Si29.7Te6.9B1.5O34.7N27.2 glass was studied in ML-r²SCAN (remark: a learned potential made the glass), where its static dielectric constant equals 7.47.
Within ML-r²SCAN, Nb3O (Pm-3n) is found to have a resistivity at 300 K of 38.2 μΩ cm.
tetragonal Ba4P3O10 (I4/mmm) was studied in ML-r²SCAN, where its formation energy equals -2.76 eV/atom.
Within ML-HSE, the S_{F} defect in cubic barium fluoride (Fm-3m) (remark: further charges may be stable) is found to have a transition level above valence band (0/-1) of 4.81 eV.